- cubic Ti7OsPt24 (Pm-3m, #221): ML-DFT (r2SCAN) bulk modulus 263 GPa
- Bi2Ga4O9 (Pbam): ML-r²SCAN+rVV10 bulk modulus 108 GPa